Estimates from a network trained on simulations.

Within ML-RPBE, the (010) surface of Nb2PdAl (Cm) is found to have a RPBE adsorption energy of OH of -1.48 eV. Within ML-HSE06 with spin–orbit coupling, a Zn₀.₁₂₅Mg₀.₈₇₅S₀.₃₁₂₅Se₀.₆₈₇₅/In₀.₇₅Ga₀.₂₅P heterostructure, strained to InP (001) (remark: this method failed a lab check) is found to have a conduction band offset E_c(In₀.₇₅Ga₀.₂₅P) − E_c(Zn₀.₁₂₅Mg₀.₈₇₅S₀.₃₁₂₅Se₀.₆₈₇₅) of -0.68 eV. Mg2Ag3Zn3 (Pmmm) was studied in ML-r2SCAN, where its bulk modulus equals 82 GPa. monoclinic LaBi₅O₉ (lanthanum bismuth oxide) (Cm, monoclinic) was studied in ML-r2SCAN, where its bulk modulus equals 54 GPa. Within ML-r2SCAN, amorphous Al40Si31Ta26Ti3 oxide (remark: a learned potential made the glass) is found to have a predicted energy gap including band tails of 3.58 eV. Within ML-HSE06 with spin–orbit coupling, Si0.3125Ge0.6875/In0.0625Al0.0625Ga0.875As on Si0.375Ge0.625(001) (remark: this method failed a lab check) is found to have a valence band offset E_v(Si₀.₃₁₂₅Ge₀.₆₈₇₅) − E_v(In₀.₀₆₂₅Al₀.₀₆₂₅Ga₀.₈₇₅As) of 0.25 eV. Within ML-r²SCAN with HSE06 band edges, an Y₂Au contact to Ge(110) (remark: this method failed a lab check) is found to have an n-type SBH of 0.50 eV. Be6BPO4N4 (Pnma) was studied in ML-r²SCAN+rVV10 and HSE06, where its static dielectric constant ε_0 equals 7.2. non-crystalline P₀.₈₃W₀.₁₇O₂.₅₈ was studied in ML-r²SCAN+rVV10 (remark: a learned potential made the glass), where its ΔE_form equals -2.21 eV per atom. triclinic C₂₂H₁₈Ag₄N₄O₈ (P-1, triclinic) was studied in ML-r2SCAN, where its electron effective mass equals 6.0 m0. Within ML-r²SCAN+rVV10 with HSE06 band edges, P63/mmc Ti2GaN(0001) on Cmcm CaPtO3(110) (remark: this method failed a lab check) is found to have an n-type SBH of 2.13 eV. AgSbO3/PbTiO3 on KNbO3(001) was studied in an ML model of a dielectric-dependent hybrid with spin–orbit coupling (remark: this method failed a lab check), where its valence band offset E_v(AgSbO₃) − E_v(PbTiO₃) equals -0.50 eV. Within ML-HSE06 with spin–orbit coupling, a Si₀.₂₅Ge₀.₇₅/Si₀.₀₃₁₂₅Ge₀.₉₆₈₇₅ heterostructure, strained to Si (110) (remark: this method failed a lab check) is found to have a conduction band offset E_c(Si₀.₀₃₁₂₅Ge₀.₉₆₈₇₅) − E_c(Si₀.₂₅Ge₀.₇₅) of 0.04 eV. Within ML-r2SCAN, triclinic Rb₂NiSe₃ (rubidium nickel selenide) (P-1, triclinic) (temperature: 300) is found to have an average LTC at 300 K excluding isotope scattering, from r2SCAN Boltzmann transport calculations of 0.66 W m⁻¹ K⁻¹. orthorhombic intermetallic CoRh₅Ir₆ (Immm, orthorhombic) was studied in ML-r2SCAN, where its bulk modulus equals 318 GPa. non-crystalline Ge₀.₃₃As₀.₁₃Sb₀.₀₈Se₀.₄₆ was studied in ML-r²SCAN+rVV10 (remark: a learned potential made the glass), where its gravimetric density equals 4.78 g/cc.